* (112)-oriented Pt₃Cd₂ surface in I4/mmm, no. 139: an ML model of the study of adsorption in HSE06+D4 (starting from r2SCAN's structures) HSE06+D4 adsorption energy of hydrogen -0.89 eV
* SnLaCu2 in Pmma, (001) surface: an ML model of the study of adsorption in HSE06 (starting from r2SCAN's structures) ΔE_H* (HSE06) -0.32 eV
* (101)-oriented YMo₄N₆ surface in P4/nmm, no. 129: ML-RPBE DFT-RPBE OH adsorption energy -1.23 eV
* (101)-oriented La₂Au₅Ba₃ surface in Ibam, no. 72: an ML model of the study of adsorption in HSE06 (starting from r2SCAN's structures) ΔE_O* (HSE06) -2.16 eV
* (210)-oriented Be₄WO₇ surface in F4̄3m, no. 216: ML-BEEF-vdW, on RPBE's structures E_ads(S) from BEEF-vdW 0.70 eV
* (011)-oriented InSbO₄ surface in Cmcm, no. 63: an ML model of the study of adsorption in HSE06 (starting from r2SCAN+rVV10's structures) ΔE_H* (HSE06) -0.92 eV
* MgRhCuGa in Pmmm, (100) surface: an ML model of the study of adsorption in HSE06 (starting from r2SCAN's structures) ΔE_H* (HSE06) -0.57 eV
* Hf3NbC3N in Pm-3m, (221) surface: ML-r²SCAN E_ads(H) from r2SCAN -0.73 eV
* (010)-oriented La₂W₃O₁₂ surface in Pbcn, no. 60: an ML model of the study of adsorption in HSE06+D4 (starting from r2SCAN's structures) energy of adsorption of OH from the D4-corrected HSE06 hybrid functional 2.08 eV
* (130)-oriented BaNi₂P₃ surface in Cmcm, no. 63: an ML model of the study of adsorption in HSE06 (starting from r2SCAN's structures) ΔE_F* (HSE06) -1.25 eV
* (110)-oriented Pd₂TaGe surface in Fm3̄m, no. 225: an ML model of the study of adsorption in HSE06+D4 (starting from r2SCAN's structures) HSE06+D4 adsorption energy of hydrogen -0.79 eV
* VCo2Ni in R-3m, (0001) surface: ML-r²SCAN E_ads(O) from r2SCAN -1.07 eV